Properties predicted by machine learning (not simulated directly):

silver platinum rhodium selenide AgPt2RhSe6 (P-31m)
functional: ML-HSE06
estimated bandgap: 0.50 eV

cesium lithium aluminum fluoride Cs2LiAlF6 (Fm-3m)
functional: ML-HSE06
estimated bandgap: 9.56 eV

apatite-type barium fluoride phosphate
functional: ML-HSE06
estimated bandgap: 6.97 eV

Sc2AlGeSe4 (P-3m1)
functional: ML-HSE06
estimated bandgap: 0.79 eV

lithium thallium cerium bromide LiTlCeBr6 (P-31c)
functional: ML-HSE06
estimated bandgap: 1.65 eV

thallium rubidium potassium iodide TlRb2KI4 (P2/m)
functional: ML-HSE06
estimated bandgap: 4.26 eV

MgCd2SnGe2S6 (P1)
functional: ML-HSE06
estimated bandgap: 2.12 eV

barium calcium magnesium nitride BaCa2Mg6N6 (P-31m)
functional: ML-HSE06
estimated bandgap: 2.71 eV

strontium fluoroapatite (Sr5(PO4)3F) (P6_3/m)
functional: ML-HSE06
estimated bandgap: 7.18 eV

Ag3ScSb2S6 (P-1)
functional: ML-HSE06
estimated bandgap: 1.90 eV

C11H13ClN2O (P-1)
functional: ML-HSE06
estimated bandgap: 3.87 eV

Hg3CdS4 (I-42m)
functional: ML-HSE06 with spin-orbit coupling
estimated bandgap: 0.73 eV

Ta3Ir3Bi2 (Amm2)
functional: ML-HSE06
estimated bandgap: 0.00 eV

Zn8Se7Te (F-43m)
functional: an ML model of an optimally tuned hybrid with spin-orbit coupling
estimated bandgap: 2.44 eV

C9H10InF3N3P (P2_1)
functional: ML-HSE06
estimated bandgap: 4.10 eV

cobalt phosphoselenide (CoPSe) (Pbca)
functional: ML-DD-r2SCANH with spin-orbit coupling
estimated bandgap: 1.18 eV

Zn7TeN14O44 (P1)
functional: ML-HSE06
estimated bandgap: 4.13 eV

Sc3GaAs4O16 (I4/mcm)
functional: ML-HSE06
estimated bandgap: 5.31 eV

lanthanum zinc oxide La6Zn4O13 (P1)
functional: ML-HSE06
estimated bandgap: 2.85 eV

Ca2HgI6 (P21/c)
functional: ML-HSE06
estimated bandgap: 2.80 eV

AgCd26Se26At (Cm)
functional: ML-HSEsol
estimated bandgap: 1.15 eV

Re3Se4F (P-1)
functional: ML-HSE06
estimated bandgap: 1.78 eV

lanthanum(III) tungstate (La2W3O12) (P-1)
functional: ML-HSE06
estimated bandgap: 5.11 eV

In15IrV15AsO64 (P1)
functional: ML-HSE06
estimated bandgap: 2.02 eV

MgAl2SiO6 (Cmcm)
functional: ML-HSE06
estimated bandgap: 6.49 eV

Pu10Si2PSe7 (P6_3/mmc)
functional: ML-HSE06
estimated bandgap: 0.00 eV

platinum titanium oxide PtTiO4 (Cmmm)
functional: ML-HSE06
estimated bandgap: 1.31 eV

C4H4Al2Br6N2 (P2_1/c)
functional: an ML model of an optimally tuned hybrid with spin-orbit coupling
estimated bandgap: 5.24 eV

Ga2GeTe (P-4m2)
functional: ML-HSE06
estimated bandgap: 0.74 eV

C12H12Br2N2Zn (P-1)
functional: ML-HSE06
estimated bandgap: 3.47 eV

Sn4CN3 (P2/c)
functional: ML-HSE06
estimated bandgap: 0.00 eV

ordered BaHf0.125Zr0.875O3 (Pm-3m)
functional: ML-HSE06
estimated bandgap: 4.70 eV